Values estimated by a neural network for possibly hypothetical materials (not first-principles results)

amorphous Si0.58As0.31Se0.11
functional: ML-r2SCAN+D3
remark: a learned potential made the glass
energy of formation: -0.21 eV per atom

amorphous S0.57Si0.21Ge0.17Sb0.05
functional: ML-r2SCAN+D3
remark: a learned potential made the glass
energy of formation: -0.42 eV per atom

a-SiScAlON (30.6 at.% Si, 5 at.% Sc, 3.1 at.% Al, 36.7 at.% O and 24.5 at.% N)
functional: ML-r²SCAN
remark: a learned potential made the glass
energy of formation: -2.19 eV per atom

amorphous Ge48S52
functional: ML-r2SCAN+D3
remark: a learned potential made the glass
energy of formation: -0.19 eV per atom

amorphous Te0.42Ge0.25Se0.2Si0.13
functional: ML-r2SCAN+D3
remark: a learned potential made the glass
energy of formation: -0.05 eV per atom

amorphous Si0.69Ta0.26Al0.05O2.1
functional: ML-r²SCAN
remark: a learned potential made the glass
energy of formation: -2.94 eV per atom

amorphous Ge0.73Al0.27O1.87
functional: ML-r²SCAN
remark: a learned potential made the glass
energy of formation: -2.35 eV per atom

amorphous scandium silicon titanium oxynitride (Sc0.45Si0.42Ti0.13O1.57N0.137)
functional: ML-r²SCAN
remark: a learned potential made the glass
energy of formation: -3.09 eV per atom

amorphous As0.28Se0.28Te0.26Sb0.18
functional: ML-r2SCAN+D3
remark: a learned potential made the glass
energy of formation: -0.01 eV per atom

amorphous Sr42Si31Mg27 oxynitride with 32% N
functional: ML-r²SCAN
remark: a learned potential made the glass
energy of formation: -2.36 eV per atom

amorphous Si0.84Sr0.11Y0.05O1.86
functional: ML-r²SCAN
remark: a learned potential made the glass
energy of formation: -3.01 eV per atom

amorphous Se0.62Sb0.14Ga0.12Te0.12
functional: ML-r2SCAN+D3
remark: a learned potential made the glass
energy of formation: -0.19 eV per atom

amorphous silicon aluminum yttrium oxynitride (Si0.62Al0.33Y0.05O1.228N0.388)
functional: ML-r²SCAN
remark: a learned potential made the glass
energy of formation: -2.50 eV per atom

amorphous Mg42Ti27Ta18Si13 oxide
functional: ML-r²SCAN
remark: a learned potential made the glass
energy of formation: -2.96 eV per atom

amorphous Si89Al11 oxynitride with 22% N
functional: ML-r²SCAN
remark: a learned potential made the glass
energy of formation: -2.43 eV per atom

amorphous Se0.81Si0.1Ge0.09
functional: ML-r2SCAN+D3
remark: a learned potential made the glass
energy of formation: -0.14 eV per atom

amorphous Si50Ta43Mg7 oxide
functional: ML-r²SCAN
remark: a learned potential made the glass
energy of formation: -2.93 eV per atom

amorphous Se0.69Te0.16Ge0.15
functional: ML-r2SCAN+D3
remark: a learned potential made the glass
energy of formation: -0.03 eV per atom

amorphous Se0.54S0.46
functional: ML-r2SCAN+D3
remark: a learned potential made the glass
energy of formation: 0.07 eV per atom

amorphous yttrium tantalum silicon oxynitride (Y0.5Ta0.27Si0.23O1.147N0.492)
functional: ML-r²SCAN
remark: a learned potential made the glass
energy of formation: -2.74 eV per atom

amorphous Ge30Sb12Si5Se53
functional: ML-r2SCAN+D3
remark: a learned potential made the glass
energy of formation: -0.15 eV per atom

amorphous 83.7SrO–16.3Ta2O5 (mol%)
functional: ML-r²SCAN
remark: a learned potential made the glass
energy of formation: -3.05 eV per atom

amorphous Sb12Si3Se36Te49
functional: ML-r2SCAN+D3
remark: a learned potential made the glass
energy of formation: 0.01 eV per atom

amorphous Si82Y18 oxynitride with 32% N
functional: ML-r²SCAN
remark: a learned potential made the glass
energy of formation: -2.39 eV per atom